## Tb2Zr9In14Se35O7 (P1)
ML-DD-r2SCANH with spin-orbit coupling results
remark: 4f levels left out
predicted E$_{gap}$: 2.0 eV

## RhCo$_{3}$S$_{6}$ (#148)
ML-HSE06 results
predicted E$_{gap}$: 0.0 eV